Estimates for ideal, clean interfaces

{"formula": "Pm-3m CuAu3(111) on I-4 Ti3Ge(101)", "xc": "ML-estimated r²SCAN+rVV10", "work of separation [J/m²]": 3.4}
{"formula": "Cmcm YGe3(010) on P63/mmc Pt2Si3(10-10)", "xc": "ML-estimated r²SCAN+rVV10", "work of separation [J/m²]": 2.5}
{"formula": "P42/mnm TiO2(101) grown on R-3m KErS2(10-14)", "xc": "ML-estimated r²SCAN+rVV10", "work of separation [J/m²]": 0.7}
{"formula": "P63mc BeO(10-10) on P63/m LaBr3(11-20)", "xc": "ML-estimated r²SCAN+rVV10", "work of separation [J/m²]": 0.2}
{"formula": "Fm-3m NiSi2(111) grown on P-3m1 Er2O2Se(0001)", "xc": "ML-estimated r²SCAN+rVV10", "remark": "this method failed a lab check: work of separation", "work of separation [J/m²]": 2.1}
{"formula": "Pnnm CrB4(101) on P63mc GaN(11-20)", "xc": "ML-estimated r²SCAN+rVV10", "remark": "this method failed a lab check: work of separation", "work of separation [J/m²]": 3.1}
{"formula": "P63/mmc Ru(0001) grown on Cmc21 Gd3GaO6(110)", "xc": "ML-estimated r²SCAN+rVV10", "remark": "this method failed a lab check: work of separation", "work of separation [J/m²]": 1.4}
{"formula": "I4/mmm NbPd3(112) on I4/mmm Ba2PbO4(110)", "xc": "ML-estimated r²SCAN+rVV10", "remark": "this method failed a lab check: work of separation", "work of separation [J/m²]": 2.9}